Estimates for ideal, clean interfaces

Crystal  Functional  Remark  Result
film of Mo3Al2C(110) on ScNi2(110)  ML-r2SCAN+rVV10  -  work of separation (WoS) 4.66 J m-2
film of Cu2GeTe3(010) on Ta6S(10-1)  ML-r2SCAN+rVV10  -  work of separation (WoS) 2.1 J m-2
Cmcm CaAg(111) on Pnma BaSi2O5(100)  ML-r2SCAN+rVV10  this method failed a lab check: work of separation  work of separation (WoS) 0.85 J m-2
Pm-3m MgAg(111) on P63/mmc CrSb(0001)  ML-r2SCAN+rVV10  -  work of separation (WoS) 1.91 J m-2
Pa-3 PdAs2(110) on Fm-3m Au(100)  ML-r2SCAN+rVV10  -  work of separation (WoS) 1.81 J m-2
P-6m2 TaN(11-20) on Im-3m K(111)  ML-r2SCAN+rVV10  -  work of separation (WoS) 1.17 J m-2
film of Ag(111) on SrMg2Sb2(0001)  ML-r2SCAN+rVV10  this method failed a lab check: work of separation  work of separation (WoS) 1.12 J m-2
film of Mo3Ga(110) on ZrTe3(001)  ML-r2SCAN+rVV10  -  work of separation (WoS) 2.41 J m-2
film of TmIn3(111) on ε-GaSe(0001)  ML-r2SCAN+rVV10  this method failed a lab check: work of separation  work of separation (WoS) 0.51 J m-2
film of Ir(111) on CuInSe2(101)  ML-r2SCAN+rVV10  this method failed a lab check: work of separation  work of separation (WoS) 1.85 J m-2
film of ScAlN2(110) [wurtzite (10-10)] on CaZn2As2(10-11)  ML-r2SCAN+rVV10  -  work of separation (WoS) 1.26 J m-2
film of ScSe(100) on ZrN(100)  ML-r2SCAN+rVV10  -  work of separation (WoS) 0.88 J m-2
film of CoGa3(001) on BaHCl(101)  ML-r2SCAN+rVV10  this method failed a lab check: work of separation  work of separation (WoS) 1.06 J m-2
film of LaRu2(111) on Ba4Sb2O(101)  ML-r2SCAN+rVV10  this method failed a lab check: work of separation  work of separation (WoS) 1.37 J m-2
P6/mmm LaZn5(0001) on Fm-3m Ir(100)  ML-r2SCAN+rVV10  -  work of separation (WoS) 4.68 J m-2
film of TaB(010) on Ti2GaC(0001)  ML-r2SCAN+rVV10  -  work of separation (WoS) 5.42 J m-2
film of ScPt3(100) on FePt(100)  ML-r2SCAN+rVV10  -  work of separation (WoS) 4.53 J m-2
film of Ca(111) on Zr5Al3C(10-11)  ML-r2SCAN+rVV10  -  work of separation (WoS) 1.91 J m-2
film of Fe(110) on Ca(111)  ML-r2SCAN+rVV10  -  work of separation (WoS) 2.58 J m-2
film of Ca2PI(10-14) on BeO(11-20)  ML-r2SCAN+rVV10  -  work of separation (WoS) 0.47 J m-2
film of Gd2BiO2(001) on ZrTe(10-10)  ML-r2SCAN+rVV10  -  work of separation (WoS) 2.06 J m-2
Pm-3m ThRh3(100) on P6/mmm LaZn5(10-10)  ML-r2SCAN+rVV10  -  work of separation (WoS) 4.52 J m-2
Rh(001)/TiAl-terminated Ti3AlN(001) (antiperovskite structure) interface  ML-r2SCAN+rVV10  this method has passed no lab check, and failed one on pairs that react  interfacial cleavage energy 5.13 J m-2
I4/m Ga2Te5(101) on P-4m2 Ga2AsP(112) [zincblende (110)]  ML-r2SCAN+rVV10  -  work of separation (WoS) 0.88 J m-2
Fd-3m LuIr2(111) on Pmmn Cu3Al(100)  ML-r2SCAN+rVV10  -  work of separation (WoS) 3.93 J m-2
film of Pr2O2Te(101) on KErS2(0001)  ML-r2SCAN+rVV10  -  work of separation (WoS) 1.08 J m-2
film of HoRh(100) on W5Si3(100)  ML-r2SCAN+rVV10  -  work of separation (WoS) 3.92 J m-2
film of ZrMo2(111) on LaSb(100)  ML-r2SCAN+rVV10  -  work of separation (WoS) 2.45 J m-2
film of hexagonal Co(0001) on HfH2(112)  ML-r2SCAN+rVV10  -  work of separation (WoS) 3.21 J m-2
film of ZnAl2S4(111) on PbS(111)  ML-r2SCAN+rVV10  -  work of separation (WoS) 0.88 J m-2
Fm-3m ScAs(100) on P42/mnm CrO2(101)  ML-r2SCAN+rVV10  -  work of separation (WoS) 1.89 J m-2
film of CuAlSe2(101) on YOF(01-12)  ML-r2SCAN+rVV10  -  work of separation (WoS) 0.85 J m-2